Estimated by a model fitted to DFT

Q: What does ML-predicted r2SCAN+rVV10 give for Fddd TiGe2(010) on I4/mmm MoSi2(101)?
A: The W_sep is 2.6 J/m2.

Task: estimate the ML-predicted r2SCAN+rVV10 result for P63/mmc Ru2B3(10-12) on Fddd Ag2SeO4(111) (remark: this method failed a lab check: work of separation).
Answer: W_sep 1.9 J/m2

Task: estimate the ML-predicted r2SCAN+rVV10 result for Cmcm Hf3AlN(010) on P4/mmm CoPt(100).
Answer: W_sep 4.8 J/m2

Task: estimate the ML-predicted r2SCAN+rVV10 result for orthorhombic FeAl3Si2(100)/rhombohedral Y2C(0001).
Answer: W_sep 2.4 J/m2